Machine-learning estimates for materials that may not exist (not simulated directly)

Zn0.5625Cd0.4375S0.75Te0.25/AlP on GaAs(001) by ML-HSE06 with spin–orbit coupling (remark: this method failed a lab check) -> hole barrier from the first layer into the second 0.2 eV
interface of GaAs with Zn0.25Cd0.625Mg0.125S on GaAs(001) by ML-HSE06 with spin–orbit coupling (remark: this method failed a lab check) -> hole barrier from the first layer into the second 1.6 eV
interface of InxAl1−xSb (x = 0.9375) with AlAs1−xSbx (x = 0.875) on Zn0.5Cd0.5Te(001) by ML-HSE06 with spin–orbit coupling (remark: this method failed a lab check) -> hole barrier from the first layer into the second 0.6 eV
interface of Sn with Ge1−xSnx (x = 0.03125) on Al0.6875Ga0.3125P(001) by ML-HSE06 with spin–orbit coupling (remark: this method failed a lab check) -> hole barrier from the first layer into the second 0.0 eV
In0.3125Al0.6875N/Al0.3125Ga0.6875N on ZnO(10−10) by ML-HSE06 with spin–orbit coupling (remark: this method failed a lab check) -> hole barrier from the first layer into the second 0.0 eV
interface of In0.625Al0.1875Ga0.1875As with Hg0.375Cd0.625S0.625Se0.0625Te0.3125 on GaSb(001) by ML-HSE06 with spin–orbit coupling (remark: this method failed a lab check) -> hole barrier from the first layer into the second 0.4 eV
interface of AlAs1−xSbx (x = 0.3125) with InxAl1−xAs (x = 0.125) on GaP(001) by ML-HSE06 with spin–orbit coupling (remark: this method failed a lab check) -> hole barrier from the first layer into the second 0.5 eV
interface of ZnS1−xTex (x = 0.375) with GaAs1−xPx (x = 0.625) on Ge(110) by ML-HSE06 with spin–orbit coupling (remark: this method failed a lab check) -> hole barrier from the first layer into the second -0.3 eV
interface of In0.375Ga0.625As0.5Sb0.5 with In0.0625Al0.4375Ga0.5Sb on GaSb(001) by ML-HSE06 with spin–orbit coupling (remark: this method failed a lab check) -> hole barrier from the first layer into the second 0.0 eV
interface of In0.125Al0.3125Ga0.5625As0.375P0.625 with ZnxMg1−xSe (x = 0.8125) on GaP0.625Sb0.375(001) by ML-HSE06 with spin–orbit coupling (remark: this method failed a lab check) -> hole barrier from the first layer into the second 0.7 eV
In0.875Al0.125As/Hg0.5Cd0.5Se on InAs(001) by ML-HSE06 with spin–orbit coupling (remark: this method failed a lab check) -> hole barrier from the first layer into the second 0.3 eV
interface of InxGa1−xAs (x = 0.375) with In0.8125Ga0.1875As0.25P0.75 on InP(001) by ML-HSE06 with spin–orbit coupling (remark: this method failed a lab check) -> hole barrier from the first layer into the second 0.3 eV